V8 W1 (I4/mmm, #139) by ML-r2SCAN meta-GGA → figure of merit ρ0λ 6.6 ×10⁻¹⁶ Ω m²
W (110) (Im-3m)/RuAs2 (010) (Pnnm) interface, coincidence cell 2 by ML-r2SCAN+rVV10 with HSE06 band edges (remark: this method failed a lab check) → hole barrier height 1.02 eV
Al1 Ca2 Sb3 Sr1 (P1, #1) by ML-r2SCAN+rVV10 shifted to the HSE06 gap → long-wavelength Δn 0.103
MgO (100) (Fm-3m) on a Sc2O2S (0001) (P6_3/mmc) substrate by ML-r2SCAN+rVV10 with HSE06 band edges → CBO (film relative to the substrate) 2.37 eV
AlTa3(PO4)6 (R3) by ML-r2SCAN meta-GGA → phonon free energy at 600 K 2 meV per atom
bismuth oxyfluoride (P2_1, #4) by ML-r2SCAN+rVV10 → predicted volume deformation potential of the minimum direct band gap 1.16 eV
Pd1 Pt1 Sn1 (I4mm, #107) by ML-r2SCAN meta-GGA → interband ε2 at 0.5 eV 24.7
Ba2 Sb3 (Immm, #71) by ML-r2SCAN+rVV10 → phonon free energy at 298 K -77 meV per atom